Machine-learned estimates follow: all values approximate what the named method would give, and none is a calculation or measurement. Some random noise has been added.

Within the ML-r2SCAN approximation, the relaxed work of separation for the Al3Sc (111)/TiSi2 (111) (C54 type) boundary decorated with 8.9e14 atoms/cm² of Cl (remark: not checked against measurements) takes the value about 0.1 J/m².
The ML-r2SCAN functional places the relaxed work of adhesion for the Ni (001)/Al2O3 (11-20) (corundum type) interface after the addition of F impurities at 4.2e14 cm⁻² (remark: not checked against measurements) at 1.8 J/m².
ML-r2SCAN predicts the relaxed separation work (lower of the values for leaving the impurity on the film or on the substrate) for Sc (0001) on B-terminated aluminium diboride-structured ZrB2 (0001) with a sheet density of 6.6e14 Zr atoms per cm² where the two meet (remark: not checked against measurements) to be 4.5 J/m².
System: the Ru (0001)/Zr-terminated orthorhombic perovskite-structured CaZrO3 (010) stack with Zr at 0.40 monolayer coverage between the layers (remark: this method failed a lab check: a work of adhesion's change between two substrates); functional: ML-r2SCAN+rVV10; impurity-modified work of separation: 2.62 J/m².
Property: work of separation (relaxed, with the impurity staying on whichever surface gives the lower energy); system: Ru (0001) on litharge-structured PbO (001) with S at 10.5 atoms per nm² where the two meet (remark: not checked against measurements); ML-r2SCAN value: about 0.0 J/m².
For the film-substrate work of separation (including relaxation, with the impurity remaining on the surface where it is more stable) for an interface holding H at an areal density of 10.5 nm^-2 between Au (001) and rock salt-structured NaF (001) (remark: this method failed a lab check: a work of adhesion's change between two substrates), the ML-r2SCAN+rVV10 value is 0.5 J/m².
The work of adhesion (energy per area to part the interface into relaxed surfaces, leaving the impurity where the energy is lower) for Rh (111) on MnP-structured PtSi (011) with S at a coverage of 1/4 ML between them (remark: this method has passed no lab check, and failed one on pairs that react), according to ML-r2SCAN+rVV10, is 2.2 J/m².
This section concerns the Ni (111)/rutile-structured SnO2 (100) stack with 5.8 O atoms per square nanometre between the layers (remark: not checked against measurements), whose relaxed separation energy per unit area in ML-r2SCAN is about 0.75 J/m².
Based on ML-r2SCAN+rVV10, the relaxed film-substrate work of separation for an overlayer of Fe (110) on ZrO2 (001) (baddeleyite type) with F impurities at 1.3e15 cm⁻² at the buried interface (remark: this method failed a lab check: a work of adhesion's change between two substrates) is estimated at about 1.4 J/m².
Here the relaxed interfacial work of separation for a layer of Pd (111) on a substrate of α-MoB-structured MoB (112) with a sheet density of 9.5e14 Mg atoms per cm² sandwiched between them (remark: not checked against measurements) is given by ML-r2SCAN as about 2.3 J/m².
For the relaxed film-substrate work of separation for the Pt (111)/Pt-terminated delafossite-structured PtCoO2 (0001) stack with 6.3 N atoms per square nanometre between the layers (remark: not checked against measurements), the ML-r2SCAN value is about 2.31 J/m².
Going by ML-r2SCAN+rVV10, the interfacial work of separation for the Cu (001)/TiSi-terminated Mn5Si3-structured Ti5Si3 (10-11) boundary decorated with 4.1 atoms of Cl per square nanometre (remark: this method has passed no lab check, and failed one on pairs that react) should be about 1.15 J/m².
With the ML-r2SCAN+rVV10 functional, the relaxed work of separation for Cu (111) on orthorhombic perovskite-structured LaGaO3 (100) with B impurities at 1.1e15 cm⁻² between them (remark: this method failed a lab check: a work of adhesion's change between two substrates) works out to 1.9 J/m².
